# Predictions of a model fitted to DFT for real and hypothetical materials

Formula, Symmetry, System, Functional, Remark, Result
Ti2ON2, R3, -, ML-r²SCAN, -, electronic permittivity by r2SCAN 11
Ca4Nb2O9, P-3c1, -, ML-r2SCANh, -, static permittivity 14
SnGeTe2, Pm, interstitial Co, "an ML model of the study of a defect (r2SCAN+rVV10, against HSE06's band edges)", further charges may be stable, "defect's formation energy in mid-gap, under the growth that favours it 1.8 eV"
Na6Zn6V5SbO24, P1, "neutral oxygen monovacancy, O-rich growth conditions", ML-r²SCAN, -, defect formation energy 2.4 eV
Mg2Zn3SeS4, I-4m2, "chromium at the zinc position, growth conditions most conducive to defect formation", ML-r2SCAN with HSE06 band edges, further charges may be stable, formation energy with Fermi level in mid gap 0.8 eV
ilmenite potassium metaantimonate, -, -, ML-HSE, -, electronic permittivity 2.9
Hf2NI2, P-3c1, -, "ML-r2SCAN+rVV10, quasi-harmonic to first order", -, mean linear thermal expansion at 300 K by r2SCAN 12 10⁻⁶/K
Ba3Al2GaN5 (001), P21/c, from the bulk band edges, ML-HSE, -, ionization energy 2.6 eV
Cd(0001)–Sc2Si2O7(111) interface, -, -, ML-r2SCAN+rVV10 with HSE06 band edges, -, electron barrier 1.9 eV
TaAs(101) [I41md] contact on SiO2(10-10) [P3221], -, -, ML-r2SCAN+rVV10 with HSE06 band edges, this method failed a lab check, electron barrier 3.3 eV
Mg7In8CrF40, Pmm2, -, ML-HSE, -, estimated band gap 1.9 eV
Ba2Mn2O5, Pna21, at 300 K, ML-r²SCAN, -, isotopically pure lattice thermal conductivity 3.1 W/(m K)
AgBiAs2S6, I-4, -, ML-r2SCAN and r2SCAN+rVV10, -, electronic permittivity 9
Rb2CaH4(001) [I4/mmm]/Na2HgO2(001) [I4/mmm] heterojunction, -, -, ML-r2SCAN+rVV10 with HSE06 band edges, -, valence offset (film less substrate) -0.1 eV
Pb2ZrTiO6(110) [I4mm] [perovskite (100)]/GeAsSe(001) [Pnna] stack, -, -, ML-r2SCAN+rVV10, this method failed a lab check, work of separation 0.5 J/m²
La6PBi3S2, C2/m, -, ML-r2SCAN+rVV10, -, plasma frequency 2.9 eV
ZnF2(110) [P42/mnm]/BaTiO3(010) [Amm2] stack, -, -, ML-r2SCAN+rVV10, this method failed a lab check, work of separation 1.6 J/m²
AgBiS2 (silver bismuth sulfide), Fdd2, -, ML-r²SCAN, -, estimated band gap 0.7 eV
MgEr in contact with diamond(100), -, -, ML-r2SCAN with HSE06 band edges, this method failed a lab check; 4f levels left out, electron barrier 4.4 eV
Mg4GeSi, R-3m, -, ML-r2SCAN+rVV10, -, shear modulus 50 GPa
amorphous Si81Al11Zr8 oxide, -, -, ML-r2SCAN+rVV10, a learned potential made the glass, formation energy -3.0 eV/atom
NaTlCaF6, P42nm, -, ML-HSE, -, estimated band gap 5.8 eV
MgZn7Se8, F-43m, "neutral zinc monovacancy, Zn-rich growth conditions", ML-r²SCAN, -, defect formation energy 3.9 eV
amorphous W73Al22Ni5 alloy (at.%), -, -, ML-r²SCAN, a learned potential made the glass, formation energy 0.3 eV/atom